Estimated by a model fitted to DFT

1. cubic BP (110) with a hexagonal ZrB₂ (0001) overlayer: ML-r2SCAN+rVV10 (remark: this method failed a lab check: work of separation) ideal work of separation (W_sep) 3.75 J/m^2
2. W (110) coating on InTaO₄ (1̄11): ML-r2SCAN+rVV10 (remark: this method failed a lab check: a work of adhesion's change between two substrates) separation work 2.08 J/m^2
3. cubic BaF₂ (111) with a wurtz-stannite Cu₂MgSiSe₄ (010) overlayer: ML-r2SCAN+rVV10 ideal work of separation (W_sep) 0.27 J/m^2
4. CdI2-type PdTe₂ (0001) with a hexagonal NiAs (101̄0) overlayer: ML-r2SCAN+rVV10 ideal work of separation (W_sep) 0.7 J/m^2
5. hexagonal Hf₅Ge₃ (101̄1) with a hexagonal Sc₅Si₃ (101̄0) overlayer: ML-r2SCAN+rVV10 ideal work of separation (W_sep) 3 J/m^2
6. monoclinic LaTaO₄ (001) with a hexagonal Dy (0001) overlayer: ML-r2SCAN+rVV10 (remark: this method failed a lab check: work of separation) ideal work of separation (W_sep) 1.64 J/m^2
7. hexagonal NbB₂ (0001) with a B35 CoSn (101̄0) overlayer: ML-r2SCAN+rVV10 ideal work of separation (W_sep) 4.5 J/m^2
8. cubic HfO₂ (110) with a cubic Ir (111) overlayer: ML-r2SCAN+rVV10 (remark: this method failed a lab check: work of separation) ideal work of separation (W_sep) 1.63 J/m^2
9. I4/mcm TiSb2(101) on P-3m1 PtSe2(0001): ML-r2SCAN+rVV10 ideal work of separation (W_sep) 0.65 J/m^2
10. hexagonal Nb₃S₄ (101̄0) with a tetragonal Nb₃Si₂ (110) overlayer: ML-r2SCAN+rVV10 ideal work of separation (W_sep) 2.89 J/m^2
11. cubic Pd₃Sn (111) with an orthorhombic Cu₂GeTe₃ (121) overlayer: ML-r2SCAN+rVV10 ideal work of separation (W_sep) 1.47 J/m^2
12. CsCl-type HoRh (100) with a tetragonal MoO₂ (001) overlayer: ML-r2SCAN+rVV10 ideal work of separation (W_sep) 3.56 J/m^2
13. Cmcm ScGe(010) on P42/mnm V8N(110): ML-r2SCAN+rVV10 ideal work of separation (W_sep) 2.94 J/m^2
14. trigonal La₂O₂Se (0001) with an orthorhombic Bi₂S₃ (100) overlayer: ML-r2SCAN+rVV10 ideal work of separation (W_sep) 0.54 J/m^2
15. Pm-3m Pd3Sn(100) on Fd-3m MgAl2O4(100): ML-r2SCAN+rVV10 (remark: this method failed a lab check: work of separation) ideal work of separation (W_sep) 1.39 J/m^2
16. hexagonal ScTe (101̄0) with a tetragonal Co₂B (101) overlayer: ML-r2SCAN+rVV10 ideal work of separation (W_sep) 1.73 J/m^2